Estimates for ideal, clean interfaces

Within estimated r2SCAN+rVV10, SrPd2(110) [Fd-3m] grown on Na2O(110) [Fm-3m] (remark: this method failed a lab check: work of separation) is found to have a work of interfacial separation of 1.5 J/m2. BaO2(001) [I4/mmm] grown on ZnAs(010) [Pbca] was studied in estimated r2SCAN+rVV10, where its work of interfacial separation equals 0.5 J/m2. Within estimated r2SCAN+rVV10, CrB4(100) [Pnnm] grown on FeAs2(001) [Pnnm] (remark: this method failed a lab check: work of separation) is found to have a work of interfacial separation of 4.3 J/m2. HfB2(0001) [P6/mmm] grown on Tm(0001) [P63/mmc] was studied in estimated r2SCAN+rVV10, where its work of interfacial separation equals 5.1 J/m2. FeNi3(110) [Pm-3m] grown on MoC(11-20) [P-6m2] was studied in estimated r2SCAN+rVV10, where its work of interfacial separation equals 4.2 J/m2. Ti3InN(100) [Pm-3m] grown on MnO2(110) [P42/mnm] was studied in estimated r2SCAN+rVV10 (remark: this method failed a lab check: work of separation), where its work of interfacial separation equals 4 J/m2. Within estimated r2SCAN+rVV10, Ni3N(10-11) [P6322] grown on TaO2(110) [P42/mnm] is found to have a work of interfacial separation of 2.4 J/m2. P63/mmc Os(0001) on I4/mmm Na2HgO2(001) was studied in estimated r2SCAN+rVV10 (remark: this method failed a lab check: work of separation), where its work of interfacial separation equals 0.7 J/m2. a film of Li(110) on ζ-Fe2N-structured W2C(101) was studied in estimated r2SCAN+rVV10 (remark: this method has passed no lab check, and failed one on pairs that react), where its work of separation (WoS) equals 2.6 J/m2. Mg(10-11) [P63/mmc] grown on Ti2O3(11-20) [R-3c] was studied in estimated r2SCAN+rVV10, where its work of interfacial separation equals 1.5 J/m2. Co(111) [Fm-3m] grown on SrNiF6(11-20) [R-3m] was studied in estimated r2SCAN+rVV10 (remark: this method failed a lab check: work of separation), where its work of interfacial separation equals 2.1 J/m2. Within estimated r2SCAN+rVV10, PdCu3(110) [Pm-3m] grown on Zr2Se(110) [Pnnm] is found to have a work of interfacial separation of 3.5 J/m2. Within estimated r2SCAN+rVV10, Ni(111) [Fm-3m] grown on TaAs(001) [I41md] is found to have a work of interfacial separation of 4.9 J/m2. Cu(111) [Fm-3m] grown on Nb4O5(100) [P42/nmc] was studied in estimated r2SCAN+rVV10, where its work of interfacial separation equals 2.8 J/m2. Fm-3m TiN(100) on I-4 Ni3P(100) was studied in estimated r2SCAN+rVV10, where its work of interfacial separation equals 2.7 J/m2. Within estimated r2SCAN+rVV10, Tb(10-10) [P63/mmc] grown on VB(010) [Cmcm] is found to have a work of interfacial separation of 3.9 J/m2. Within estimated r2SCAN+rVV10, Pt2Si(101) [I4/mmm] grown on NbB(010) [Cmcm] is found to have a work of interfacial separation of 4.3 J/m2. Within estimated r2SCAN+rVV10, Fm-3m Pd(100) on Pnma Ir2Si(001) is found to have a work of interfacial separation of 3.7 J/m2. Fe3Al2Si4(001) [Cmcm] grown on Nb4N5(100) [I4/m] was studied in estimated r2SCAN+rVV10, where its work of interfacial separation equals 2.7 J/m2. Within estimated r2SCAN+rVV10, Pd(100) [Fm-3m] grown on CsPbBr3(010) [Pnma] (remark: this method failed a lab check: work of separation) is found to have a work of interfacial separation of 1.1 J/m2. Within estimated r2SCAN+rVV10, I-42d MgSiAs2(100) on P63/mmc MgMoN2(10-10) is found to have a work of interfacial separation of 1.8 J/m2. Im-3 IrP3(100) on I4/mmm SnF4(001) was studied in estimated r2SCAN+rVV10, where its work of interfacial separation equals 0.3 J/m2. Within estimated r2SCAN+rVV10, Hf2Si(211) [I4/mcm] grown on Sm(0001) [P63/mmc] is found to have a work of interfacial separation of 2.6 J/m2. P4/mmm MnIr(101) on R-3m KLaTe2(0001) was studied in estimated r2SCAN+rVV10 (remark: this method failed a lab check: work of separation), where its work of interfacial separation equals 0.4 J/m2.